Task: estimate the ML-r2SCAN+rVV10 with HSE06 band edges result for BaSrTi₂O₆(110) [perovskite (100)] on Sr₃Ti₂O₇(001).
Answer: valence band offset E_v(film) − E_v(substrate) 0.23 eV

Q: What does ML-hybrid DFT (HSE06) give for rhombohedral yttrium oxychloride?
A: The electronic contribution to the dielectric constant is 3.30.

Q: What does ML-r2SCAN+U give for YAl₂GaO₇ (P4₁22)?
A: The bulk modulus B_0 is 194 GPa.

Q: What does ML-r2SCAN with HSE06 band edges give for NiB on c-BN(110) (remark: this method failed a lab check)?
A: The n-SBH is 2.91 eV.